Output of a DFT surrogate for possibly hypothetical materials (not calculations)

SnNi₆Sr₂ (space group P4₂22, No. 93) by ML-r2SCAN => predicted electronic band gap 0.00 eV
melt-quenched amorphous Ge₀.₀₇Se₀.₆₅S₀.₂₈ by ML-r2SCAN with HSE06's shift (remark: a learned potential made the glass; this method failed a lab check) => predicted optical band gap Eg from the Tauc plot 1.73 eV
Hf2TaCrSb2O12 (space group P1) by ML-r2SCAN+U => formation energy from the elements -2.72 eV/atom
melt-quenched amorphous Ge₀.₂₄Sb₀.₁₂Se₀.₁₅S₀.₄₉ by ML-r2SCAN+rVV10 (remark: a learned potential made the glass) => energy of formation ΔEf -0.23 eV/atom
Y3MnNb7RuPt2 (space group C2/c), Nb and Y on each other's sites, charge: 0 by ML-r2SCAN => formation energy of a close antisite pair 1.53 eV
InHg₂CuS₄ (space group P2₁, No. 4), Sn-for-Hg substitution by ML-HSE06 (remark: further charges may be stable) => charge-state transition level (0/+) referenced to the VBM 0.74 eV
Nb(110) on LiNbO3(11−20) (lithium niobate structure) by ML-r2SCAN+rVV10 (remark: this method failed a lab check) => interface separation energy 2.51 J/m^2
PdCoO₂ on a c-BN(110) substrate by ML-r2SCAN => energy per unit interface area -0.01 J/m^2
AlTaNpCaSr₄O₁₂ (space group I-4, No. 82), vacancy on the O sublattice by ML-DD-RSH-CAM (remark: further charges may be stable) => charge-state transition level (0/+) referenced to the VBM 4.45 eV
Bi3SbS6 (space group P21/m), (10-1) surface, from the bulk band edges by ML-HSE06 => IP 5.77 eV
InGaN₂ (space group P-4m2, No. 115), neutral vacancy on the Ga sublattice, Ga-rich growth conditions by ML-r2SCAN => ΔEf 6.87 eV
SrSi(PO4)2 (space group C2/m), (11-2) surface, from the bulk band edges by ML-r2SCAN => IP 8.22 eV
SnAl₂ZnO₆ (space group P-1, No. 2) by ML-r2SCAN+rVV10 => formation energy from the elements -2.54 eV/atom
Li₂PO₃ (space group C2/m, No. 12) by ML-r2SCAN+U => predicted electronic band gap 5.81 eV
FrSbCl4 (space group C2/m) by ML-HSE06 => optical dielectric constant 3.24
Ag₅Sr₃Sb₇O₂₃ (space group Cc, No. 9), temperature: 300 by ML-r2SCAN => isotope-pure κph at room temperature, averaged over directions (BTE, r2SCAN) 1.19 W/(m K)
Hf₃ScN₄ (space group Pm-3m, No. 221), (100) facet by ML-RPBE => RPBE-calculated sulfur adsorption energy ΔE_S* -1.80 eV
Fe2AlN3 (space group P3m1) by ML-r2SCAN+rVV10 => me* 2.73 m_0
Cd4Te3Se (space group R3m), K on Cd's site, in the growth that favours it most by ML-r2SCAN+rVV10 with HSE06 band edges (remark: further charges may be stable) => midgap formation energy 1.39 eV
monolayer PtS2 on Ti(0001) by ML-r2SCAN+rVV10 with HSE06 band edges (remark: this method failed a lab check) => electron barrier height 1.95 eV
BaCaBe8C2N4 (space group C2/m), (112) surface by ML-r2SCAN => IP 3.03 eV
melt-quenched amorphous Al₀.₆₈Zr₀.₂₉Ta₀.₀₃O₁.₆₇₅ by ML-r2SCAN+rVV10 (remark: a learned potential made the glass) => energy of formation ΔEf -3.35 eV/atom
V₃Pd on a SiGe(001) substrate by ML-r2SCAN with HSE06 band edges (remark: this method failed a lab check) => electron barrier height 0.63 eV
ZnCu₂SiSe₂S₂ (space group C2, No. 5), H interstitial, optimal growth conditions for forming the defect by ML-r2SCAN with HSE06 band edges (remark: further charges may be stable) => midgap formation energy 1.91 eV
junction between MgSe and Al₀.₇₅Ga₀.₂₅Sb grown on InAs(110) by ML-HSE06 + spin-orbit coupling (remark: this method failed a lab check) => valence band offset Ev(MgSe) − Ev(Al₀.₇₅Ga₀.₂₅Sb) -2.29 eV
PtNiGd₂O₆ (space group P2₁/c, No. 14), (100) facet by ML-r2SCAN => surface energy per unit area 1.68 J/m^2
CrHgO₄ (space group P-1, No. 2), (100) facet by ML-r2SCAN+U+rVV10 => IP 7.61 eV
MgKSe₂ (space group Pnma, No. 62), (001) facet, from the bulk band edges by ML-HSE06 => IP 5.04 eV
melt-quenched amorphous Ge₀.₈₉Ti₀.₁₁O₂ by ML-HSE06 (remark: a learned potential made the glass) => predicted E_gap (incl. tail states) 4.87 eV
BiSn₂Ba (space group Cm, No. 8) by ML-r2SCAN, from the Fermi surface => mean plasma frequency 3.24 eV
Ca2NiGe3 (space group Fmmm) by ML-r2SCAN => elastic shear modulus 44.5 GPa
ZrSiTe₄ (space group C2/m, No. 12) by ML-r2SCAN+rVV10 => me* 0.44 m_0